TaC (100)/BeTe (110) junction by ML-r2SCAN+rVV10 (remark: this method failed a lab check) -> work of separation 0.59 J/m²
Al4CaO7 (space group Pmn2_1), Mg replacing Ca by ML-DD-RSH-CAM (remark: further charges may be stable) -> transition level above valence band (0/-1) 7.79 eV
La4Fe3Ag3Pt2 (space group P4/mmm) by ML-r2SCAN -> plasma frequency 2.65 eV
Dy2CuGe2O8 (space group Cm) by ML-r2SCANh -> formation energy -2.54 eV per atom
Sc6V7PC5Se3 (space group P4/nmm) by ML-r2SCAN -> formation energy -1.02 eV per atom
SrCdInCl5 (space group C2/c) by ML-r2SCAN+rVV10 -> formation energy -1.79 eV per atom
largely disordered NbPt electrode on a-Al2O3, with 7 interfacial O atoms per nm² by ML-r2SCAN (remark: a learned potential made the glass; this method failed a lab check) -> effective work function 5.00 eV
ZnAgSb (space group P4/nmm), (0 0 1) surface by ML-r2SCAN -> adsorption energy of H by r2SCAN 0.71 eV
a-SiO2/a-HfO2 (oxide layer: 75% Sm + 25% Nb) by ML-r2SCAN (remark: a learned potential made the glass; this method failed a lab check; the HfO2 is largely crystalline) -> threshold shift -0.357 V
amorphous Pb62Ba26La10Al2 oxide by ML-r2SCAN with HSE06's shift (remark: a learned potential made the glass; this method failed a lab check) -> estimated Tauc gap 2.54 eV
SrAl6Fe9Rh (space group P4/mmm) by ML-r2SCAN -> estimated band gap 0.00 eV
Ti3Rh2As3 (space group P2_1/m), (1 0 0) surface by ML-r2SCAN -> surface energy 1.24 J/m²
AlHf6N4 (space group R-3m) by ML-r2SCAN -> shear modulus 124 GPa
Sb2SiS5 (space group Cc), (100) surface, from the bulk band edges by ML-HSE06 -> ionization energy 6.29 eV
InGa3Al2 (space group P4/mmm) by ML-r2SCAN -> estimated band gap 0.00 eV
BiCu6O8Br (space group Fm-3m) by ML-r2SCAN -> plasma frequency 1.11 eV